Estimates from a network trained on simulations for real and hypothetical materials (not simulated directly)

compound, symmetry, functional, static dielectric constant
CaMgPRaSb, "Cmc2₁, no. 36", ML-r2SCAN and r2SCAN+rVV10, 15.6
TlRhSe3, P-1, ML-r2SCAN and r2SCAN+rVV10, 29.0
Lu2Te3O12, Pbcn, ML-HSE, 7.9
FNaRaS, "Imma, no. 74", ML-r²SCAN, 10.4
Cd2TeSe, P3m1, ML-r2SCAN and r2SCAN+rVV10, 10.3
B₁₅Cu₁₆ReS₃₂, "P4̄, no. 81", ML-r2SCANh, 8.8
Ca₃MoO₅, "P2₁/c, no. 14", ML-r²SCAN, 18.8
AgF₆Si, "P6̄2c, no. 190", ML-PBEsol+U, 6.16
Al₄As₄HgS, "R3m, no. 160", ML-r²SCAN, 11.6
PrHf2F11, Ibam, ML-r²SCAN, 7.8
apatite-type BrO₁₂Sr₅V₃, -, ML-r²SCAN, 10.6
B₂K₂O₁₀Sc₂Te, "P2₁/c, no. 14", ML-r²SCAN, 9.8
Cs₃NbPm₂S₃Te₄, "P3̄, no. 147", ML-r2SCAN and r2SCAN+rVV10, 18.1
Ba₂In₂P₄Sr, "C2/m, no. 12", ML-r2SCAN and r2SCAN+rVV10, 19.2
NdAs3(BO3)4, R32, ML-r2SCAN+U and HSE06, 8.1
Ba₄Cu₁₀O₁₅SnZr₂, "Cc, no. 9", ML-r2SCAN+U and HSE06, 12.9